## TmRh6Ge3Sb (C2/m)
ML-r²SCAN results
formation energy per atom: -0.7 eV per atom

## monoclinic Ag<sub>2</sub>Y<sub>2</sub>BaS<sub>6</sub> (C2/m)
ML-r²SCAN results
formation energy per atom: -1.5 eV per atom